Rough figures, taken from calculations and perturbed at random.

The table lists the approximate DFT (r2SCAN) interfacial segregation energy relative to bulk InP for Bi in place of As or P at the interface of In0.5Ga0.5As on InP(001) (1.43×10¹⁴ per cm²) as -0.06 eV.
For Na as an interstitial at the interface of Si0.5Ge0.5 on Si(110) (1.19×10¹⁴ per cm²) (remark: the alloy is an ordered stand-in), we find the approximate DFT (r2SCAN) energy of segregation from the silicon interior to the interface to be about -0.32 eV.
For the Ge-on-Al or Ge-on-In substitutional defect at the interface of In<sub>0.5</sub>Al<sub>0.5</sub>As on (001) InP (1.43×10¹⁴ per cm²), the approximate DFT (r2SCAN) interfacial segregation energy relative to bulk In<sub>0.5</sub>Al<sub>0.5</sub>As is about -0.08 eV.
We report the approximate DFT (r2SCAN) energy of segregation from the germanium interior to the interface for Bi in place of Ge or Si at the interface of Si0.5Ge0.5 on Ge(001) (0.78×10¹⁴ per cm²) (remark: the alloy is an ordered stand-in) as about -0.07 eV.
As for F (interstitial) at the boundary between the Si<sub>0.5</sub>Ge<sub>0.5</sub> layer and the underlying Si(001) (1.69×10¹⁴ per cm²) (remark: the alloy is an ordered stand-in), the energy of segregation from the silicon interior to the interface with approximate DFT (r2SCAN) comes out at about 0.0 eV.
